However they are worded, all statements below give machine-learned estimates of the named method's results, not calculations or measurements. Some random noise has been added.

If estimated r2SCAN is used for an interstitial Ag atom at the interface of Si(111) with an overlayer of Yb3Ge5 (remark: an idealized interface), the resulting interface segregation energy (referenced to the dopant inside the semiconductor, negative if the best interface site attracts it) is -0.4 eV.
Note on an interface between ZrAg (relaxed from COD 1509569) and Si(001) containing a single Al interstitial (remark: an idealized interface): dopant segregation energy with estimated r2SCAN is -3.21 eV.
The estimated r2SCAN number for the dopant segregation energy (positive if the dopant prefers the semiconductor interior to every interface site) of a single Nb interstitial located at the SiGe(110)/NiSi boundary (remark: an idealized interface) is -1.6 eV.
For reference, the estimated r2SCAN best-site segregation energy for an interface between RhSi (FeSi type) and Si(110) containing substitutional Mg on the Si site (remark: an idealized interface) is -2.7 eV.
Within estimated r2SCAN, the segregation energy (negative when the best interface site is more stable than a site inside the semiconductor) for an interstitial Ta atom in the interfacial region of YB12 (relaxed from COD 2310102)/Si(110) (remark: an idealized interface) comes to about -1.9 eV.
Estimated r2SCAN predicts the bulk-to-interface segregation energy for the Pt2Si (ThH2 type)/SiGe(110) interface with the Mn interstitial (remark: an idealized interface) to be -2.50 eV.
The estimated r2SCAN value of the energy of segregation (dopant at the optimal interface site minus dopant in the semiconductor) for interstitial Zr placed at the TaNi2Ga (relaxed from COD 1522471)-on-Si(110) interface (remark: an idealized interface) is about -2.78 eV.
For Se substituting for Si at the buried interface of NiSi-covered SiGe(001) (remark: an idealized interface), the estimated r2SCAN segregation energy (minimum dopant energy over interface sites minus its energy within the semiconductor) is -2.3 eV.
At the estimated r2SCAN level, the segregation energy per dopant atom for the La/Si(111) heterointerface hosting interstitial Mn (remark: an idealized interface) is -1.8 eV.
With the estimated r2SCAN functional, the dopant segregation energy (positive if the dopant prefers the semiconductor interior to every interface site) for the Ru_i defect located at the SiGe(001)/NbIr (relaxed from COD 2310164) boundary (remark: an idealized interface) works out to -2.3 eV.
Estimated r2SCAN | the vanadium interstitial at the boundary between Si(110) and a film of Y (remark: an idealized interface) | interface segregation energy (referenced to the dopant inside the semiconductor, negative if the best interface site attracts it) | -2.7 eV
Note that the estimated r2SCAN dopant segregation energy for the Zn/Ge(001) interface with the Zn_i defect (remark: an idealized interface) is about -2.0 eV.
Estimated r2SCAN predicts the best-site segregation energy for an extra H atom between lattice sites located at the Ge(001)/amorphous Zr0.8Sc0.2O1.9 boundary (remark: an idealized interface; a learned potential made the glass) to be about -1.0 eV.
At the estimated r2SCAN level, the segregation energy for an interface between amorphous HfO1.22N0.52 and SiGe(001) containing the Co_i defect (remark: an idealized interface; a learned potential made the glass) is -0.54 eV.
The short answer is that the estimated r2SCAN bulk-to-interface segregation energy for an interstitial Mo atom at the interface of Os (hcp) on Ge(111) (remark: an idealized interface) is -2.3 eV.
Using estimated r2SCAN, we find that the best-site segregation energy (interface minus semiconductor interior) for an interface between Ta2B and Si(110) containing the Zr interstitial (remark: an idealized interface) is -2.0 eV.
System: substitutional S at an interface site in the Mo3Ge (A15)/Ge(110) stack (remark: an idealized interface); functional: estimated r2SCAN; energy of segregation (dopant at the optimal interface site minus dopant in the semiconductor): about -2.4 eV.
Note on an extra Sc atom between lattice sites placed at the Ga-on-Si(111) interface (remark: an idealized interface): segregation energy (dopant energy at the best interface site minus that inside the semiconductor) with estimated r2SCAN is about -3.0 eV.
